Learned estimates of DFT results for known or invented materials (not simulated directly)

crystal  method  remark  formation energy [eV/atom]
amorphous Si49Ta34Y11Ti6 oxide  ML-r2SCAN  a learned potential made the glass  -3.03
a-Sr<sub>25.1</sub>La<sub>11</sub>Ta<sub>6.4</sub>O<sub>57.5</sub>  ML-r2SCAN  a learned potential made the glass  -3.07
amorphous Si34Ge4Se62  ML-r²SCAN+D3  a learned potential made the glass  -0.35
a-Ti<sub>18.6</sub>Si<sub>14.9</sub>Mg<sub>2.9</sub>O<sub>50.9</sub>N<sub>12.7</sub>  ML-r2SCAN  a learned potential made the glass  -2.54
a-Mg<sub>23.9</sub>Si<sub>18.1</sub>Ta<sub>2.2</sub>O<sub>36.3</sub>N<sub>19.5</sub>  ML-r2SCAN  a learned potential made the glass  -2.24
amorphous As85Mg15 oxynitride with 22% N  ML-r2SCAN  a learned potential made the glass  -1.61
a-Sr<sub>16</sub>Ta<sub>13.5</sub>Si<sub>6.9</sub>O<sub>63.6</sub>  ML-r2SCAN  a learned potential made the glass  -3.16
amorphous Ge35As5S51Te9  ML-r²SCAN+D3  a learned potential made the glass  -0.19